Properties predicted by machine learning for known or invented materials (not first-principles results):

We ran ML-r²SCAN on YTi₃N₃ [R3̄] and found that its formation energy is -1.7 eV atom⁻¹.
We ran ML-r²SCAN on Zr₂Zn₂C [R3̄m] and found that its formation energy is -0.5 eV atom⁻¹.
We ran ML-r2SCAN+rVV10 on LiCrGeTe3 [P21/m] and found that its formation energy is -0.5 eV atom⁻¹.
We ran ML-r²SCAN on AgZn₅Ga₂ [I4/mmm] and found that its formation energy is 0.1 eV atom⁻¹.